- cubic K$_2$S (110) grown on cubic AlP (110): ML-r²SCAN+rVV10 with HSE06 band edges band offset VBM(film) − VBM(substrate) -1.2 eV
- trigonal ZrSe$_2$ (0001) grown on cubic SrTiO$_3$ (100): ML-r²SCAN+rVV10 with HSE06 band edges band offset VBM(film) − VBM(substrate) 0.7 eV
- cubic CdS (110) grown on rhombohedral InBO$_3$ (10-11): ML-r²SCAN+rVV10 with HSE06 band edges band offset VBM(film) − VBM(substrate) 1.7 eV
- trigonal Te (10-10) grown on cubic LiF (100): ML-r²SCAN+rVV10 with HSE06 band edges band offset VBM(film) − VBM(substrate) 4.9 eV
- cubic AgBr (100) grown on cubic PtP$_2$ (100): ML-r²SCAN+rVV10 with HSE06 band edges band offset VBM(film) − VBM(substrate) -0.4 eV
- tetragonal Cu$_2$CdGeTe$_4$ (001) grown on cubic HfPdSn (110): ML-r²SCAN+rVV10 with HSE06 band edges band offset VBM(film) − VBM(substrate) 0.0 eV
- F-43m InSb(100) on Pm-3m LaAlO3(110): ML-r²SCAN+rVV10 with HSE06 band edges band offset VBM(film) − VBM(substrate) 3.6 eV
- Pnma PbBr2(001) on Pm-3m BaSnO3(110), fit 2: ML-r²SCAN+rVV10 with HSE06 band edges band offset VBM(film) − VBM(substrate) 0.7 eV
- cubic Si (100) grown on orthorhombic SrN$_6$ (011), lattice match 2: ML-r²SCAN+rVV10 with HSE06 band edges band offset VBM(film) − VBM(substrate) 2.8 eV
- cubic Na$_2$Te (111) grown on rhombohedral ZnPtF$_6$ (01-12): ML-r²SCAN+rVV10 with HSE06 band edges band offset VBM(film) − VBM(substrate) 3.3 eV
- I4/mmm Th2N2Te(103) on F-43m GaAs(110): ML-r²SCAN+rVV10 with HSE06 band edges band offset VBM(film) − VBM(substrate) -0.3 eV
- hexagonal BeO (10-10) grown on rhombohedral AgScO$_2$ (01-12), lattice match 2: ML-r²SCAN+rVV10 with HSE06 band edges band offset VBM(film) − VBM(substrate) -2.0 eV
- trigonal TiS$_2$ (0001) grown on trigonal BaMg$_2$Bi$_2$ (10-11): ML-r²SCAN+rVV10 with HSE06 band edges band offset VBM(film) − VBM(substrate) -0.7 eV
- Fm-3m CaF2(111) on C2/c Ba2ZnO3(001): ML-r²SCAN+rVV10 with HSE06 band edges band offset VBM(film) − VBM(substrate) -3.7 eV
- Fm-3m BaS(100) on Fm-3m Xe(100): ML-r²SCAN+rVV10 with HSE06 band edges band offset VBM(film) − VBM(substrate) 3.4 eV
- P63/mmc InGaO3(0001) on P41212 TeO2(101): ML-r²SCAN+rVV10 with HSE06 band edges band offset VBM(film) − VBM(substrate) -0.9 eV
- tetragonal ZnIn$_2$Se$_4$ (100) grown on orthorhombic LaOS (201): ML-r²SCAN+rVV10 with HSE06 band edges band offset VBM(film) − VBM(substrate) -1.0 eV
- cubic Ge (100) grown on cubic InSb (110): ML-r²SCAN+rVV10 with HSE06 band edges band offset VBM(film) − VBM(substrate) 0.3 eV
- orthorhombic MgSiN$_2$ (120) grown on cubic ZnSe (100), lattice match 2: ML-r²SCAN+rVV10 with HSE06 band edges band offset VBM(film) − VBM(substrate) -0.9 eV
- cubic ZnSe (111)B grown on trigonal CaMg$_2$As$_2$ (10-11): ML-r²SCAN+rVV10 with HSE06 band edges band offset VBM(film) − VBM(substrate) -0.9 eV
- R-3c LaAlO3(11-20) on P42/mnm MgF2(100): ML-r²SCAN+rVV10 with HSE06 band edges band offset VBM(film) − VBM(substrate) 3.2 eV
- R-3m Bi2Te3(0001) on I41/amd HfSiO4(100): ML-r²SCAN+rVV10 with HSE06 band edges band offset VBM(film) − VBM(substrate) 3.6 eV
- cubic BaSnO$_3$ (110) grown on hexagonal WSe$_2$ (0001): ML-r²SCAN+rVV10 with HSE06 band edges band offset VBM(film) − VBM(substrate) -2.4 eV
- orthorhombic Bi$_2$Al$_4$O$_9$ (010) grown on cubic Lu$_2$Sn$_2$O$_7$ (110): ML-r²SCAN+rVV10 with HSE06 band edges band offset VBM(film) − VBM(substrate) 0.4 eV
- cubic SrF$_2$ (110) grown on tetragonal CdGeAs$_2$ (110): ML-r²SCAN+rVV10 with HSE06 band edges band offset VBM(film) − VBM(substrate) -5.4 eV
- orthorhombic Bi$_2$S$_3$ (100) grown on orthorhombic PtO$_2$ (100), lattice match 2: ML-r²SCAN+rVV10 with HSE06 band edges band offset VBM(film) − VBM(substrate) 0.1 eV
- orthorhombic SrSi$_6$N$_8$ (110) grown on cubic NbFeSb (110): ML-r²SCAN+rVV10 with HSE06 band edges band offset VBM(film) − VBM(substrate) -1.7 eV
- Pnma LaLuO3(100) on P-3m1 CaZn2P2(0001): ML-r²SCAN+rVV10 with HSE06 band edges band offset VBM(film) − VBM(substrate) -2.9 eV
- cubic InSb (110) grown on tetragonal SnO$_2$ (110): ML-r²SCAN+rVV10 with HSE06 band edges band offset VBM(film) − VBM(substrate) 3.1 eV
- monoclinic La$_2$SiO$_5$ (10-1) grown on orthorhombic HfGeTe$_4$ (010): ML-r²SCAN+rVV10 with HSE06 band edges band offset VBM(film) − VBM(substrate) -2.5 eV
- Pm-3m PbTiO3(100) on I4/mmm Sr4As2O(001): ML-r²SCAN+rVV10 with HSE06 band edges band offset VBM(film) − VBM(substrate) -2.3 eV
- trigonal SrMg$_2$N$_2$ (10-11) grown on orthorhombic LaOS (110): ML-r²SCAN+rVV10 with HSE06 band edges band offset VBM(film) − VBM(substrate) 0.2 eV